Machine-learning estimates (not first-principles results):

Calculations on monolayer MoSi2N4 on Td-WTe2 with ML-r2SCAN+rVV10 yield an unrelaxed work of separation W_sep of 0.26 J m⁻². Calculations on amorphous alumina covered by ScNi with ML-r²SCAN (remark: a learned potential made the glass) yield an unrelaxed work of separation of 3.23 J m⁻².